Calculated results with some random noise added

polar orthorhombic HfO2, nearest-neighbour pair of substitutional Ta on the Hf site and substitutional Si on the Hf site by approximate HSE06 => binding energy of the neutral pair -0.12 eV